BeHgPRuO6 (space group Cm) / ML-HSE06 hybrid DFT / density: 6.13 g/cm3